Properties predicted by machine learning for materials that may not exist (not simulated directly)

BaRhPdSn2 (space group I-4m2) by ML-r2SCAN meta-GGA -> ħω_p 4.2 eV
Al3Cu9Si2Ag3 (space group Imma) by ML-r2SCAN meta-GGA -> ħω_p 5.2 eV
Ga3 In1 Ni2 (space group P321) by ML-r²SCAN, from the Fermi surface -> mean plasma frequency 4.3 eV
Ag1 Gd1 (space group Pm-3m) by ML-r2SCAN meta-GGA -> ħω_p 4.5 eV
La3GeCl3 (space group I4132) by ML-r²SCAN+rVV10, from the Fermi surface -> mean plasma frequency 1.6 eV
Ca1 Mg1 P1 (space group Pnma) by ML-r2SCAN meta-GGA -> ħω_p 1.9 eV
Ba8 In2 Pd1 (space group C2/m) by ML-r2SCAN meta-GGA -> ħω_p 1.4 eV
Ag1 Ga18 In1 Mg4 (space group P4/mmm) by ML-r2SCAN meta-GGA -> ħω_p 7.7 eV
Cu1 Sn1 Y1 (space group Pnma) by ML-r2SCAN meta-GGA -> ħω_p 2.3 eV
As2 Ti1 Zr3 (space group Immm) by ML-r2SCAN meta-GGA -> ħω_p 2.8 eV
Mn2 Si2 Zr1 (space group P-3m1) by ML-r2SCAN meta-GGA -> ħω_p 2.8 eV
Y2Ta3Mo (space group R-3m) by ML-r2SCAN meta-GGA -> ħω_p 3.8 eV
Ga1 In3 Sr2 (space group Pmm2) by ML-r2SCAN meta-GGA -> ħω_p 4.0 eV
B3 Er2 Fe4 Ge4 Ti7 (space group P-6m2) by ML-r2SCAN meta-GGA -> ħω_p 1.7 eV
S3 Si1 Te2 Y6 (space group C2/m) by ML-r2SCAN meta-GGA -> ħω_p 3.3 eV
Eu1 Ga3 Pd1 (space group Cmcm) by ML-r2SCAN meta-GGA -> ħω_p 3.4 eV